Estimated by a model fitted to DFT

Formula; Functional; Remark; Interfacial work of separation [J m-2]
LaAsTe(101) (Pnma) covered by RbLuSe₂(112̄0) (R3̄m); ML-r2SCAN+rVV10; -; 0.58
titanium ditelluride (0001) (P3̄m1) covered by nickel(110) (Fm3̄m); ML-r2SCAN+rVV10; -; 1.73
molybdenum(110)/Si-terminated pentatungsten trisilicide (110); ML-r2SCAN+rVV10; this method has passed no lab check, and failed one on pairs that react; 3.96
Fm-3m Au(110) on Pnma NdScO3(100); ML-r2SCAN+rVV10; this method failed a lab check: work of separation; 1.15
Fm-3m TbAs(100) on Pa-3 RuSe2(100); ML-r2SCAN+rVV10; this method failed a lab check: work of separation; 1.17
InGaN₂(010) (Pmc2₁) [wurtzite (10-10)] covered by magnesium germanium nitride (010) (Pna2₁); ML-r2SCAN+rVV10; -; 1.79
tantalum borate (110) (I4₁/amd) covered by indium tantalate (010) (P2/c); ML-r2SCAN+rVV10; -; 0.7
HfMo₂(111) (Fd3̄m) covered by MgAu(110) (Pm3̄m); ML-r2SCAN+rVV10; -; 3.13
cesium dichloroiodide (011̄2) (R3̄m) covered by copper gallium diselenide (101) (I4̄2d); ML-r2SCAN+rVV10; -; 0.38
HfRu(100) (Pm3̄m) covered by manganese antimonide (101̄1) (P6₃/mmc); ML-r2SCAN+rVV10; -; 3.39
strontium cyanamide (011̄2) (R3̄m) covered by red lead (100) (Pbam); ML-r2SCAN+rVV10; -; 0.7
Y₂BiO₂(101) (I4/mmm) covered by Zr₅Si₃(0001) (P6₃/mcm); ML-r2SCAN+rVV10; -; 2.33